Compound  Space group  System  Theory  Remark  (+1/0) charge transition level above the VBM [eV]
CdCu2SiTe2Se2  Fmm2  bromine replacing selenium (BrSe)  ML-r2SCAN+rVV10 with HSE06 band edges  further charges may be stable  1.15
TiNi6O8  Fm-3m  oxygen-site vacancy (VO)  ML-HSE06  further charges may be stable  2.39